These calculated values have been blurred a little, so none is exact.

Using approximate HSE06, we find that the complex binding energy (energy released on pairing) for EF at midgap for a complex of Ti replacing Zr and an O monovacancy (TiZr–VO) in m-zirconia is about 0.20 eV.
Using approximate PBE0, we find that the (5+/3+) CTL above the VBM for C on O's site next to Mg on Ga's site in beta-Ga2O3 (C2/m) (remark: C_O–Mg_Ga(+5) has rearranged away from the named sites; C_O–Mg_Ga(+5) may not be converged; the host may rearrange around C_O–Mg_Ga(+3); the host may rearrange around C_O–Mg_Ga(+5)) is 2.2 eV.
For the Al₀.₂₅Ga₀.₇₅N/GaN(0001) heterojunction with an interfacial O_N defect (2.85×10¹⁴/cm²), the segregation energy from bulk Al₀.₂₅Ga₀.₇₅N at the approximate HSE06 level of theory is 0.10 eV.
[approximate r²SCAN] The ΔE (interface interstitial minus main interface site) for the Si₀.₅Ge₀.₅/Ge(001) heterojunction with O incorporated interstitially at the interface (1.55×10¹⁴/cm²) (remark: the alloy is an ordered stand-in) is 0.0 eV.
